| Crystal | Theory | Remark | Schottky barrier to the conduction band [eV] |
|---|---|---|---|
| monolayer MoS2/Fe(110) interface | ML-r2SCAN+rVV10 with HSE06 band edges | this method failed a lab check | 0.76 |
| monolayer GaTe/Rh(110) interface | ML-r2SCAN+rVV10 with HSE06 band edges | this method failed a lab check | 0.86 |
| monolayer WS2/Ru(10-11) interface | ML-r2SCAN+rVV10 with HSE06 band edges | this method failed a lab check | 0.87 |
| monolayer phosphorene on Al(110) | ML-r2SCAN+rVV10 with HSE06 band edges | this method failed a lab check | 0.38 |